Estimates from a network trained on simulations for possibly hypothetical materials (not simulated directly):

| compound | space group | functional | hyperbolic bandwidth [eV] |
|---|---|---|---|
| Ga2In3PdLa2Ca | Amm2 | ML-r2SCAN meta-GGA | 0.000 |